1. InVTe2O8 (space group P21/c): ML-DFT-HSE06 electronic dielectric constant 4.2